Surrogate-model predictions

When R-3m RbSmO2(0001) on P-421m AgYTe2(100) is calculated with ML-estimated r2SCAN+rVV10, the work of separation is 0.3 J/m².

We ran ML-estimated r2SCAN+rVV10 on Pnma PrScO3(001) on P-3m1 CaMg2As2(10-11) and found that its work of separation is 0.99 J/m².

When cubic Mo₃Ge (100)/cubic MgTe₂ (100) is calculated with ML-estimated r2SCAN+rVV10 (remark: this method failed a lab check: work of separation), the work of separation is 2.37 J/m².

When cubic Fe (100)/cubic ScSe (100) is calculated with ML-estimated r2SCAN+rVV10, the work of separation is 1.99 J/m².

When cubic ZrRh₃ (111)/4H SiC (112̄0) is calculated with ML-estimated r2SCAN+rVV10 (remark: this method failed a lab check: work of separation), the work of separation is 4.28 J/m².

We ran ML-estimated r2SCAN+rVV10 on cubic CoGa (110)/cubic SrTiO₃ (110) (remark: this method failed a lab check: work of separation) and found that its work of separation is 1.04 J/m².

We ran ML-estimated r2SCAN+rVV10 on full-Heusler Co₂FeAl (100)/B1 NdSb (100) and found that its work of separation is 2.4 J/m².

We ran ML-estimated r2SCAN+rVV10 on cubic Nb₃Pt (100)/rhombohedral SrSn₂As₂ (0001) and found that its work of separation is 2.17 J/m².

When hexagonal PdTe (101̄0)/cubic FeNi₃ (100) is calculated with ML-estimated r2SCAN+rVV10, the work of separation is 2.5 J/m².

We ran ML-estimated r2SCAN+rVV10 on Immm Rb2PtS2(011) on I4/mmm La2O2Te(103) and found that its work of separation is 0.42 J/m².

When face-centered cubic Au (110)/tetragonal Rb₂HgO₂ (110) is calculated with ML-estimated r2SCAN+rVV10 (remark: this method failed a lab check: work of separation), the work of separation is 0.7 J/m².

When B1 NdTe (100)/orthorhombic CuTe (001) is calculated with ML-estimated r2SCAN+rVV10, the work of separation is 0.83 J/m².

We ran ML-estimated r2SCAN+rVV10 on I4/mcm Ir3Si(101) on P63/mmc InSe(0001) (remark: this method failed a lab check: work of separation) and found that its work of separation is 0.95 J/m².

We ran ML-estimated r2SCAN+rVV10 on CrB-type TaB (111)/B32 LiGa (110) and found that its work of separation is 2.51 J/m².

We ran ML-estimated r2SCAN+rVV10 on tetragonal MoSi₂ (001)/B1 TbTe (100) and found that its work of separation is 1.63 J/m².

We ran ML-estimated r2SCAN+rVV10 on hexagonal NiSb (0001)/fcc Cu (110) and found that its work of separation is 3.45 J/m².